crystalline Si/a-Al₂O₃, with 4.5 O/nm² at the interface was studied in ML-r2SCAN (remark: a learned potential made the glass), where its work of separation with slabs frozen at the interface geometry equals 2.36 J/m².

Within ML-r2SCAN, CdSnO2(OH)2 (space group C2/m) is found to have a hole effective mass mp* of 2.73 m_e.

Within ML-r2SCAN, HfYS (hafnium yttrium sulfide) (space group P4/nmm) is found to have an intrinsic resistivity at 300 K of 45.6 uOhm cm.

largely disordered IrTi/a-Al₂O₃ was studied in ML-r2SCAN (remark: a learned potential made the glass), where its work of separation with slabs frozen at the interface geometry equals 3.75 J/m².

1L BiOCl in contact with Pt (100) was studied in ML-r2SCAN+rVV10, where its unrelaxed interfacial cleavage energy equals 0.65 J/m².

Ir on the Ca site in Ca₃SbAs (space group Cmce) was studied in ML-r2SCAN+rVV10 with HSE06 band edges (remark: further charges may be stable), where its (-1/0) acceptor level above the valence band equals 0.68 eV.

Within ML-r2SCAN+rVV10, K₂PdSe₂ (potassium palladium selenide) (space group Cmc2₁) is found to have a r2SCAN-BTE orientationally averaged lattice thermal conductivity at room temperature in the isotopically pure limit of 2.01 W/m·K.

Within ML-r2SCAN+rVV10, amorphous Se59Pb32Ti9 oxide (remark: a learned potential made the glass) is found to have a density (d) of 5.59 g/cm3.

Within ML-r2SCAN, ordered Al₂.₇₅In₂.₂₅Rh (space group Cccm) is found to have a plasma frequency of 3.53 eV.

the Hg₀.₀₆₂₅Zn₀.₉₃₇₅S₀.₈₇₅Se₀.₁₂₅/MgS heterojunction, strained to Zn₀.₉₃₇₅Mg₀.₀₆₂₅S (110) was studied in ML-HSE06 + spin-orbit coupling (remark: this method failed a lab check), where its valence-band offset (Hg₀.₀₆₂₅Zn₀.₉₃₇₅S₀.₈₇₅Se₀.₁₂₅ minus MgS) equals 1.08 eV.

V_S migration in BaLa₂CuS₅ (barium lanthanum copper sulfide) (space group I4/mcm) (path: the easiest) was studied in ML-r2SCAN+rVV10 on a learned potential's paths, where its Em equals 0.67 eV.

Within ML-r2SCAN+rVV10, non-crystalline 73Ta₂O₅-19.8TiO₂-7.2Bi₂O₃ (mol%) (remark: a learned potential made the glass) is found to have a Young's modulus of 90 GPa.

Within ML-r2SCAN, PrMg₂Ni₉ intermetallic (space group R3̄m) is found to have a plasma frequency of 3.21 eV.

Within ML-r2SCAN with HSE06 band edges, a P monovacancy in Si₃Ge₂BAs₃P (space group Pn3̄) (remark: further charges may be stable) is found to have a (0/+1) donor level above the valence band of 0.31 eV.

Within ML-HSE06, Ac₂SiNiTe₂ (space group Fmm2) is found to have an estimated VBM–CBM gap of 0.18 eV.

The (011) facet of Mn₃CoB₂ (manganese cobalt boride) (space group Fmm2) was studied in ML-r2SCAN, where its E_surf equals 2.47 J/m².

Ru₃Fe/a-Al₂O₃ was studied in ML-r2SCAN (remark: a learned potential made the glass), where its work of separation with slabs frozen at the interface geometry equals 1.59 J/m².

Li₂SrCoO₄ (lithium strontium cobalt oxide) (space group I4̄2m) was studied in ML-r2SCAN+U and HSE06, where its static dielectric constant ε0 equals 12.5.

amorphous Co77Sr23 oxide was studied in ML-r2SCAN with HSE06's shift (remark: a learned potential made the glass; this method failed a lab check), where its estimated optical band gap Eg from the Tauc plot equals 3.68 eV.

Within ML-HSE06, B on the Ge site in melilite-type ZnBa₂Ge₂O₇ (remark: further charges may be stable) is found to have a (-1/0) acceptor level above the valence band of 1.55 eV.

A pair of Fe_Nb and Nb_Fe antisite defects in NbFe₆Pb₆ intermetallic (space group P6/mmm) (charge: 0) was studied in ML-r2SCAN, where its energy cost of swapping two nearby atoms equals 1.13 eV.

Within ML-r2SCAN+rVV10, amorphous Si82H18 at 2.281 g/cm³ (remark: a learned potential made the glass) is found to have a Young's modulus of 103 GPa.

The (101̄1) facet of Zr₂W₃Si (zirconium tungsten silicide) (space group P6₃/mmc) was studied in ML-r2SCAN, where its WF equals 3.53 eV.

Within ML-HSE06, MoPtCaKO₆ (space group P2₁/m) is found to have an estimated VBM–CBM gap of 1.01 eV.